Properties predicted by machine learning for materials that may not exist

[an ML model of the study of a defect (r2SCAN+rVV10, against HSE06's band edges, with one trapped carrier's self-interaction removed)] HgWO4 (Pca21), Na on Hg's site (remark: further charges may be stable): defect formation energy at mid-gap under the most favorable growth conditions = 0.66 eV
[ML-HSE] cubic double perovskite barium zinc tungstate, (100) surface, from the bulk band edges: VBM depth below vacuum = 4.78 eV
[ML-r²SCAN] FeV3Nb5Mn8Ge (Cmmm): ω_p = 2.97 eV
[ML-r²SCAN] Sr2Ca5La3B10Pt40 (R-3m): ω_p = 2.73 eV